Machine-learning estimates, not calculations

{"compound": "monoclinic HfO2", "space_group": "P21/c", "system": "Be on Hf's site next to interstitial Li", "method": "ML-estimated HSE06", "binding energy (positive if they attract) (Be_Hf(0) + Li_i(+1) → Be_Hf–Li_i(+1)) [eV]": 1.31}
{"compound": "gallium mononitride", "system": "Ge_Ga-Mn_Ga associate", "method": "ML-estimated HSE06", "binding energy (positive if they attract) (Fermi level at the valence band's top) [eV]": -0.79}
{"compound": "diamond cubic Si", "space_group": "Fd-3m", "system": "vanadium (V, which isn't a vacancy) on Si's site next to interstitial H", "method": "surrogate HSE06", "binding energy (positive if they attract) (Fermi level at the conduction band's bottom) [eV]": 0.84}
{"compound": "α-quartz silicon(IV) oxide", "system": "I_O-Fᵢ associate", "method": "ML-predicted HSE06", "binding energy (positive if they attract) (I_O(+1) + F_i(+1) → I_O–F_i(+2)) [eV]": 1.94}
{"compound": "aluminium nitride", "system": "Se_N-V_Al associate", "method": "ML-HSE06", "remark": "shallow levels aren't counted", "transition level below conduction band (0/-1) [eV]": 3.01}
{"compound": "diamond-cubic Ge", "space_group": "Fd-3m", "system": "O on Ge's site next to interstitial F", "method": "estimated HSE06", "remark": "shallow levels aren't counted", "transition level above valence band (+1/-1) [eV]": 0.63}
{"compound": "θ-aluminum(III) oxide", "space_group": "C2/m", "system": "Sr_Al-W_Al associate", "method": "estimated HSE06", "binding energy (positive if they attract) (Fermi level at the valence band's top) [eV]": -0.36}
{"compound": "4H-SiC", "space_group": "P63mc", "system": "Cd on C's site next to F on Si's site", "method": "ML-HSE06", "binding energy (positive if they attract) (Cd_C(+1) + F_Si(+2) → Cd_C–F_Si(+3)) [eV]": 2.86}